Machine-learning estimates, not calculations

| formula | space group | case | method | result |
|---|---|---|---|---|
| diamond-cubic germanium | Fd-3m | Zn at a substitutional site next to Zn at a substitutional site | ML-predicted DFT-HSE06 | binding energy (positive if they attract) (between neutral defects) -0.11 eV |
| CaF2 | Fm-3m | Se on F's site next to a vacancy of F | ML-DFT-HSE06 | binding energy (positive if they attract) (Se_F(+1) + v_F(+1) → Se_F–v_F(+2)) 0.52 eV |
| Si2N2O | Cmc21 | O on N's site next to interstitial Be | ML-DFT-HSE06 | binding energy (positive if they attract) (O_N(-1) + Be_i(0) → O_N–Be_i(-1)) 2.12 eV |
| monoclinic zirconium oxide | P2<sub>1</sub>/c | Zr-site Nb next to Zr-site Ag | surrogate DFT-HSE06 | binding energy (positive if they attract) (Ag_Zr(-3) + Nb_Zr(0) → Ag_Zr–Nb_Zr(-3)) 0.18 eV |
| wurtzite beryllium monoxide | P6<sub>3</sub>mc | Be-site Y next to O-site N | surrogate DFT-HSE06 | binding energy (positive if they attract) (between neutral defects) 6.9 eV |
| 2H-aluminium nitride | - | interstitial vanadium next to Al-site Ti | ML-DFT-HSE06 | binding energy (positive if they attract) (Ti_Al(+1) + vanadium_i(+3) → Ti_Al–vanadium_i(+4)) -1.58 eV |
| hexagonal lanthanum(III) oxide | - | La-site Y next to La-site Sb | ML-estimated DFT-HSE06 | binding energy (positive if they attract) (Sb_La(+2) + Y_La(0) → Sb_La–Y_La(+2)) 0.22 eV |
| quartz (silicon(IV) oxide) | P3<sub>2</sub>21 | interstitial N next to Si-site Zr | ML-estimated DFT-HSE06 | binding energy (positive if they attract) (Zr_Si(0) + N_i(+2) → Zr_Si–N_i(+2)) 0.59 eV |
| β-trisilicon tetranitride | - | Si-site Ta next to Si-site P | surrogate DFT-HSE06 | binding energy (positive if they attract) (Fermi level at the conduction band's bottom) 0.14 eV |
| monoclinic gallia | - | interstitial F next to Ga-site Ca | ML-predicted DFT-HSE06 | binding energy (positive if they attract) (Ca_Ga(0) + F_i(+1) → Ca_Ga–F_i(+1)) 1.03 eV |
| alpha-aluminium oxide | R-3c | Al-site Zn next to O-site Ga | ML-estimated DFT-HSE06 | binding energy (positive if they attract) (between neutral defects) 3.6 eV |
| HfZrO<sub>4</sub> (hafnium zirconate) | Pc | interstitial K next to Hf-site Ca, atomically ordered alloy | surrogate DFT-HSE06 | binding energy (positive if they attract) (between neutral defects) 4.55 eV |
| molybdenite (molybdenum(IV) sulfide) | P6<sub>3</sub>/mmc | Mo-site Ta next to Mo-site Sr | estimated DFT-HSE06 | binding energy (positive if they attract) (Sr_Mo(-2) + Ta_Mo(-1) → Sr_Mo–Ta_Mo(-3)) -0.9 eV |
| 4H-carborundum | - | Si-site Sb next to Si-site Cl | ML-DFT-HSE06 | binding energy (positive if they attract) (Fermi level at the valence band's top) -1.35 eV |
| C-type yttrium(III) oxide | - | O-site P next to Y-site Na | estimated DFT-HSE06 | binding energy (positive if they attract) (Na_Y(-2) + P_O(+1) → Na_Y–P_O(-1)) 1.23 eV |
| zinc-blende GaAs | F-43m | B on Ga's site next to interstitial Fe | ML-DFT-HSE06 | binding energy (positive if they attract) (B_Ga(0) + Fe_i(+1) → B_Ga–Fe_i(+1)) 0.14 eV |
| zircon-type hafnium(IV) silicate | - | O-site N next to Hf-site Cd | estimated DFT-HSE06 | binding energy (positive if they attract) (Cd_Hf(-1) + N_O(+5) → Cd_Hf–N_O(+4)) 3.45 eV |
| c-elemental silicon | - | interstitial Cl next to interstitial C | ML-DFT-HSE06 | binding energy (positive if they attract) (between neutral defects) 2.21 eV |
| bixbyite indium sesquioxide | Ia-3 | vacancy on the In sublattice next to In-site Y | surrogate DFT-HSE06 | binding energy (positive if they attract) (Fermi level at the host's own trapped hole's level) 0.37 eV |
| α-gallium mononitride | - | interstitial Li next to N-site O | ML-DFT-HSE06 | binding energy (positive if they attract) (O_N(+1) + Li_i(+1) → O_N–Li_i(+2)) -0.55 eV |
| zinc blende cadmium(II) telluride | - | interstitial C next to Cd-site B | ML-estimated DFT-HSE06 | binding energy (positive if they attract) (between neutral defects) 0.66 eV |
| InGaZnO<sub>4</sub> (indium gallium zinc oxide) | P2/m | In-site Y next to O-site F, atomically ordered alloy | ML-estimated DFT-HSE06 | binding energy (positive if they attract) (F_O(+1) + Y_In(0) → F_O–Y_In(+1)) 0.14 eV |
| CuAu-I ordered InGaAs<sub>2</sub> | - | vacancy on the In sublattice next to Ga-site Mo, atomically ordered alloy | ML-predicted DFT-HSE06 | binding energy (positive if they attract) (Mo_Ga(0) + v_In(-2) → Mo_Ga–v_In(-2)) 0.63 eV |
| 2H-tungsten(IV) selenide | - | Se-site O next to W-site Lu | ML-DFT-HSE06 | binding energy (positive if they attract) (Lu_W(-1) + O_Se(0) → Lu_W–O_Se(-1)) 0.79 eV |
| 2H-WS2 | P63/mmc | Y on W's site next to Zr on W's site | estimated DFT-HSE06 | binding energy (positive if they attract) (between neutral defects) 0.58 eV |
| HfO<sub>2</sub> (hafnium dioxide) | Pca2<sub>1</sub> | interstitial Mn next to Hf-site La | surrogate DFT-HSE06 | binding energy (positive if they attract) (between neutral defects) 3.41 eV |
| wurtzite zinc monoxide | - | Zn self-interstitial next to O-site Cl | ML-estimated DFT-HSE06 | binding energy (positive if they attract) (Fermi level at the conduction band's bottom) -0.62 eV |
| C (carbon) | Fd-3m | interstitial N next to Ni at a substitutional site | surrogate DFT-HSE06 | binding energy (positive if they attract) (Ni_C(0) + N_i(+1) → Ni_C–N_i(+1)) 2.92 eV |
| zinc-blende GaSb | F-43m | Nb on Ga's site next to interstitial Mn | estimated DFT-HSE06 | binding energy (positive if they attract) (between neutral defects) 0.31 eV |
| Cu<sub>2</sub>O (dicopper oxide) | Pn-3m | interstitial F next to O-site Cl | ML-predicted DFT-HSE06 | binding energy (positive if they attract) (Fermi level at mid-gap) 1.07 eV |
| rutile tin(IV) oxide | P4<sub>2</sub>/mnm | Sn-site Y next to O-site P | ML-estimated DFT-HSE06 | binding energy (positive if they attract) (P_O(+5) + Y_Sn(0) → P_O–Y_Sn(+5)) 2.66 eV |
| zinc-blende GaP | F-43m | Ti on Ga's site next to Zn on Ga's site | ML-estimated DFT-HSE06 | binding energy (positive if they attract) (Ti_Ga(+1) + Zn_Ga(-1) → Ti_Ga–Zn_Ga(0)) 0.42 eV |